Machine-learning estimates, not calculations

| Formula | Theory | Remark | Work of separation [J/m²] |
|---|---|---|---|
| CoSi$_2$ (110) with a Ca (111) overlayer | ML-predicted r2SCAN+rVV10 | this method has passed no lab check, and failed one on pairs that react | 2.5 |
| cubic Cs2PtCl6(110)/tetragonal PtS(101) stack | ML-predicted r2SCAN+rVV10 | - | 0.3 |
| HfSiS (001) on top of CuAl$_2$ (110) | ML-predicted r2SCAN+rVV10 | - | 0.6 |
| ScPd$_3$ (111) on top of MgAl$_2$C$_2$ (0001) | ML-predicted r2SCAN+rVV10 | this method failed a lab check: work of separation | 2.3 |
| Fm-3m Pt(100) on F-43m GaP(100) | ML-predicted r2SCAN+rVV10 | this method failed a lab check: work of separation | 4.1 |
| P63/mmc Pt2Si3(10-10) on Fm-3m Co2FeAl(110) | ML-predicted r2SCAN+rVV10 | - | 3.2 |
| Li (110) on top of OsSi (100) | ML-predicted r2SCAN+rVV10 | this method failed a lab check: work of separation | 2.6 |
| ScSi (010) on top of 1T'-MoTe$_2$ (001) | ML-predicted r2SCAN+rVV10 | - | 1.1 |
| Au (111) on top of Sr$_2$Ru$_3$O$_{10}$ (100) | ML-predicted r2SCAN+rVV10 | - | 0.7 |
| cubic ZrO$_2$ (111) on top of cubic GaN (111)A | ML-predicted r2SCAN+rVV10 | - | 2.2 |
| Nb$_3$Au (100) on top of cubic HfO$_2$ (110) | ML-predicted r2SCAN+rVV10 | this method failed a lab check: work of separation | 2.8 |
| Im-3m Mo(111) on Pm-3n Nb3Sn(100) | ML-predicted r2SCAN+rVV10 | - | 4.8 |
| P21/m TaSe3(10-1) on P63/mmc Ti2AlC(0001) | ML-predicted r2SCAN+rVV10 | - | 2.7 |
| ZrC (001) with a V (110) overlayer | ML-predicted r2SCAN+rVV10 | this method has passed no lab check, and failed one on pairs that react | 3.9 |
| MgPd (100) on top of Mo (111) | ML-predicted r2SCAN+rVV10 | - | 3.7 |
| In (110) on top of InPS$_4$ (100) | ML-predicted r2SCAN+rVV10 | this method failed a lab check: work of separation | 0.6 |
| Cu$_2$SiS$_3$ (010) on top of SnSe (111) (Cmcm) | ML-predicted r2SCAN+rVV10 | - | 0.4 |
| PtSi (011) with a Pd (001) overlayer | ML-predicted r2SCAN+rVV10 | this method has passed no lab check, and failed one on pairs that react | 3.9 |
| AgMg(110) on Bi2O3(010) (bismite structure) | ML-predicted r2SCAN+rVV10 | this method failed a lab check: a work of adhesion's change between two substrates | 0.8 |
| ZnPdF$_6$ (01-12) on top of InBO$_3$ (10-11) | ML-predicted r2SCAN+rVV10 | - | 0.9 |
| Sr$_2$Ru$_3$O$_{10}$ (10-1) on top of SrPd$_2$ (100) | ML-predicted r2SCAN+rVV10 | - | 3 |
| Zr(0001) on TiN(001) (rock salt structure) | ML-predicted r2SCAN+rVV10 | this method has passed no lab check, and failed one on pairs that react | 3.3 |
| Pnma Cr3C2(001) on I4/mmm SrGa4(112) | ML-predicted r2SCAN+rVV10 | - | 2.7 |
| Pt$_2$Ge (11-21) on top of ScAlN$_2$ (100) [wurtzite (11-20)] | ML-predicted r2SCAN+rVV10 | this method failed a lab check: work of separation | 2.1 |